Estimated by a model fitted to DFT

Li(110) [Im3̄m]/V(100) [Im3̄m] by estimated r²SCAN+rVV10 -> interface separation energy 1.9 J m⁻²